Rough figures, taken from calculations and perturbed at random

monoclinic HfO2 (P21/c), Si on Hf's site next to interstitial N by approximate HSE06 => thermodynamic charge transition level (+3/+2) from the valence band 1.38 eV